Machine-learning estimates, not calculations

Formula  Theory  Remark  Work of separation [J/m²]
Sb2Se3 (100)/Ba3TiS5 (001) junction  ML-predicted r²SCAN+rVV10  -  0.51
LuIr2 (111)/Pt2B (0001) junction  ML-predicted r²SCAN+rVV10  -  4.25
Ta (110)/Ba2PdF6 (100) junction  ML-predicted r²SCAN+rVV10  this method failed a lab check: work of separation  1.7
Y4C5 (010)/Nb3Te (100) junction  ML-predicted r²SCAN+rVV10  -  3.06